Compound; Space group; Case; Functional; E_form [eV]
SrTeO4; P21/c; neutral O vacancy, O-rich; ML-r2SCAN; 2.0
YAuFe2; Cmcm; neutral Y-site vacancy (V_Y), at the Y-rich extreme; ML-r2SCAN; 3.3
Ni3Ga2Si4; Cmcm; neutral Si-site vacancy (V_Si), at the Si-rich extreme; ML-r2SCAN; 0.6
Mn3ScN4; Pm-3m; neutral N vacancy, N-rich; ML-r2SCAN; 0.7